Formula  Space group  Functional  Refractive index in the long-wavelength limit
SrCaS2  I41/amd  ML-r²SCAN shifted to the HSE06 gap with spin–orbit coupling  2.1
Rb2CO3  P63/mmc  ML-r²SCAN shifted to the HSE06 gap  1.53
BiGaHfO5  C2/c  ML-r²SCAN shifted to the HSE06 gap  2.2
Ta2NiPdO7  Pbcn  ML-r²SCAN+U shifted to the HSE06 gap  2.3
RbLiBr2  I-42d  ML-r²SCAN+rVV10 shifted to the HSE06 gap  1.7
RbSrAuTe  P4/mmm  ML-r²SCAN+rVV10 shifted to the HSE06 gap  2.6
Ba2InAlO5  Imma  ML-r²SCAN shifted to the HSE06 gap  1.9
CsAg2CuS2  C2/m  ML-r²SCAN+rVV10 shifted to the HSE06 gap  2.2
Cs2SnI2Cl4  I4/mmm  ML-r²SCAN+rVV10 shifted to the HSE06 gap  1.9
Ba2Ca7Au2Se8S2  P4/mmm  ML-r²SCAN shifted to the HSE06 gap  2.4
Sr3Tl2Hg4O12  Cc  ML-r²SCAN shifted to the HSE06 gap  2.3
TiZn20CdP2O27  R32  ML-r²SCAN shifted to the HSE06 gap  1.9